HfInPd3 (P4/mmm) was studied in ML-r²SCAN, where its ΔEf equals -0.73 eV atom⁻¹.